defect chalcopyrite ZnIn2Se4
functional: ML-r²SCAN
ε_∞: 6.82